CaVO3 (P4/nmm) by ML-r2SCAN+U → Curie–Weiss temperature -25 K